At the ML-r2SCAN meta-GGA level, the a-SiO₂/a-HfO₂ interface with Ba–Ta oxide interlayer (cation ratio 75:25) (remark: a learned potential made the glass; this method failed a lab check; the HfO2 is largely crystalline) shows a V_t shift of -1.123 V.